# Values estimated by a neural network for materials that may not exist (not first-principles results)

According to ML-DFT (r2SCAN), Na5PS4F2 in Amm2 has a bulk modulus K of 31 GPa.

At the ML-DFT (r2SCAN) level, the neutral W vacancy in Nb₆TaW in No. 38 (tungsten chemical potential at its upper limit) shows a defect formation enthalpy ΔH_f of 3.2 eV.

According to ML-DFT (r2SCAN), the (1 0 1̄) facet of BiLa₃O₃ in No. 12 (from the bulk band edges) has an ionization potential of 2.8 eV.

According to ML-r2SCAN+U, Br₆C₂CdMn in No. 1 has a m_h* of 5 mₑ.

At the ML-GW (G₀W₀@r2SCAN) level, Al₃F₇O in No. 5 shows a predicted bandgap of 10.9 eV.

At the ML-r2SCAN+rVV10 level, a Mo(110) coating on VN(001) (remark: this method failed a lab check) shows a work of separation W_sep of 3.1 J/m^2.

At the ML-DFT (r2SCAN) level, Cu₁₇Sc₂ in No. 194 shows a plasma energy of 4.4 eV.

According to ML-DFT (r2SCAN), the (301) surface of Cu8In in I4/mmm has a vacuum work function of 4.7 eV.

At the ML-r2SCAN+rVV10 level, cubic InAs(110) on top of rhombohedral LaAlO₃(101̄4), lattice match 3 (remark: this method failed a lab check) shows a work of separation W_sep of 0.8 J/m^2.

According to ML-r2SCAN with HSE06 band edges, a Pt₃In contact on SiGe(100) (remark: this method failed a lab check) has an n-SBH of 0.8 eV.

According to ML-DFT (r2SCAN), Al₅Co₂Mn in No. 123 has a bulk modulus K of 132 GPa.

At the ML-HSE06 + spin-orbit coupling level, the AlGaAs (Al fraction 0.3125)/In₀.₁₂₅Ga₀.₈₇₅As₀.₁₂₅Sb₀.₈₇₅ heterojunction, pseudomorphic on Ge(110) (remark: this method failed a lab check) shows a VBO (first layer relative to the second layer) of -1.3 eV.

According to ML-DFT (r2SCAN), amorphous Si₀.₅₄La₀.₂₉Ta₀.₀₉Sc₀.₀₈O₁.₈₆ (remark: a learned potential made the glass) has a predicted band gap (tail states included) of 4.4 eV.

According to ML-hybrid DFT (HSE06), the (101̄4) facet of GaO₃Rh in No. 167 (from the bulk band edges) has an ionization potential of 7.1 eV.

According to ML-DFT (r2SCAN), Ni₂PtTa in No. 119 has a bulk modulus K of 258 GPa.

At the ML-r2SCAN with HSE06 band edges level, PtGe2 on CdS(0001) (remark: this method failed a lab check) shows an n-SBH of 0.4 eV.

According to ML-r2SCAN+rVV10, amorphous Te49Si31Pd20 oxide (remark: a learned potential made the glass) has a density ρ of 4.7 g/cm^3.

At the ML-DFT (r2SCAN) level, F₇HfY in No. 14 shows a ΔH_f of -3.9 eV atom⁻¹.

According to ML-r2SCAN+U, with HSE06's ε∞, Ra2PuMg10Ni3O18 in Cm has a total (electronic + ionic) dielectric constant of 14.

According to ML-DFT (r2SCAN), F₂O₁₁Se₆ in No. 5 has an effective mass of electrons of 3 mₑ.

At the ML-r2SCAN on a learned potential's paths level, C diffusion via vacancies in AuCCo₃ in No. 221 (path: the easiest) shows a migration barrier E_m of 3.1 eV.

According to ML-r2SCAN+rVV10, amorphous In₀.₅₈Nb₀.₄₂O₁.₉₂ (remark: a learned potential made the glass) has a Young's modulus of elasticity of 93 GPa.

At the ML-DFT (r2SCAN) level, O₇Rb₂Sb₂Sc₂ in No. 164 shows an effective mass of electrons of 0.9 mₑ.

According to ML-r2SCAN with HSE06's shift, amorphous Ag60Ga28Si12 oxide (remark: a learned potential made the glass; this method failed a lab check) has a predicted Tauc gap of 2.4 eV.